# A fitted model's guesses (not first-principles results)

We ran ML-r2SCAN meta-GGA on SrAl6Ge2 (strontium aluminum germanide) (P4/mmm, #123) and found that its interband ε2 at 1.25 eV is 47.2.
When Co3PtFe8 intermetallic (C2/m, #12) is calculated with ML-r²SCAN+rVV10, the interband ε2 at 1.25 eV is 23.8.
When Au6CuPd intermetallic (Pm-3, #200) is calculated with ML-r2SCAN meta-GGA, the interband ε2 at 1.25 eV is 9.1.
We ran ML-r2SCAN meta-GGA on Ba3Ca4SbPd4Pt (P4/mbm, #127) and found that its interband ε2 at 1.25 eV is 18.6.
When Rh5Ir5SnTi2Ca (I4/mmm, #139) is calculated with ML-r2SCAN meta-GGA, the interband ε2 at 1.25 eV is 37.1.
We ran ML-r2SCAN meta-GGA on Y2NiGa7 intermetallic (P4mm, #99) and found that its interband ε2 at 1.25 eV is 41.7.
When NbVGaC (niobium vanadium gallium carbide) (P-3m1, #164) is calculated with ML-r2SCAN meta-GGA, the interband ε2 at 1.25 eV is 23.9.
When ScZr2In (P4/mmm) is calculated with ML-r²SCAN+rVV10, the interband ε2 at 1.25 eV is 37.4.
When HfCo4Cu intermetallic (F-43m, #216) is calculated with ML-r2SCAN meta-GGA, the interband ε2 at 1.25 eV is 40.9.
We ran ML-r2SCAN meta-GGA on V6Cr5Ir intermetallic (Immm, #71) and found that its interband ε2 at 1.25 eV is 20.3.
We ran ML-r2SCAN meta-GGA on SrPt4Sn6 intermetallic (I-42m, #121) and found that its interband ε2 at 1.25 eV is 21.3.
We ran ML-r²SCAN+rVV10 on La4Sb2TaN2 (C2/m) and found that its interband ε2 at 1.25 eV is 11.1.